ML estimates for possibly hypothetical materials (not first-principles results):

| Compound | Symmetry | System | Method | Defect formation energy [eV] |
|---|---|---|---|---|
| Sr₂CoTeS₆ | #14 | V_Te⁰ center, Te-rich | ML-r²SCAN+U | 1.75 |
| ZnSc₄Hf(VO₄)₆ | #44 | v_O⁰ center, O-rich | ML-r2SCAN | 3.87 |